compound  method  remark  work of separation [J/m²]
Pm-3n Nb3Pt(110) on Cmcm NaAlF4(010)  ML-r2SCAN+rVV10  this method failed a lab check  0.59
TaN(11$\bar{2}$0) (P$\bar{6}$m2)/Rb$_{2}$S$_{3}$(010)  ML-r2SCAN+rVV10  this method failed a lab check  2.34
Nb$_{3}$Te(110)/AgInSe$_{2}$(110)  ML-r2SCAN+rVV10  this method failed a lab check  2.96
K$_{3}$OI(100)/Sm$_{2}$O$_{2}$S(01$\bar{1}$1)  ML-r2SCAN+rVV10  this method failed a lab check  0.90
Ge$_{2}$Sb$_{2}$Te$_{5}$(0001)/KGa$_{3}$(110)  ML-r2SCAN+rVV10  this method failed a lab check  0.59
RuAs$_{2}$(010)/BAs(110)  ML-r2SCAN+rVV10  this method failed a lab check  1.55
ZrIr$_{3}$(100)/MgMoN$_{2}$(10$\bar{1}$2)  ML-r2SCAN+rVV10  this method failed a lab check  3.71
HfB$_{2}$(0001)/Bi$_{2}$GeTe$_{4}$(0001)  ML-r2SCAN+rVV10  this method failed a lab check  2.32
I-42d MgSiAs2(110) on Pm-3m BaGeO3(100)  ML-r2SCAN+rVV10  this method failed a lab check  1.64
Fm-3m CaF2(110) on Fmmm Cs2P3(001)  ML-r2SCAN+rVV10  this method failed a lab check  0.26
Fd-3m Gd2Ti2O7(100) on Fm-3m PbS(100)  ML-r2SCAN+rVV10  this method failed a lab check  0.68
HoMg(110)/Rh$_{2}$P(111)  ML-r2SCAN+rVV10  this method failed a lab check  3.34